the interface of Ge with In0.1875Al0.8125As grown on GaAs(001) was studied in ML-HSE06 + spin-orbit coupling (remark: this method failed a lab check), where its electron barrier from the first layer into the second equals 0.09 eV.
the interface of In0.3125Al0.3125Ga0.375As0.4375Sb0.5625 with In0.3125Ga0.6875Sb grown on Al0.8125Ga0.1875Sb(001) was studied in ML-HSE06 + spin-orbit coupling (remark: this method failed a lab check), where its electron barrier from the first layer into the second equals 0.05 eV.
Within ML-HSE06 + spin-orbit coupling, AlSb/In0.5Al0.5As0.3125P0.6875 on GaAs0.9375P0.0625(001) (remark: this method failed a lab check) is found to have an electron barrier from the first layer into the second of 0.26 eV.
Within ML-HSE06 + spin-orbit coupling, the interface of Ge with AlAs0.25P0.75 grown on InP(001) (remark: this method failed a lab check) is found to have an electron barrier from the first layer into the second of 0.04 eV.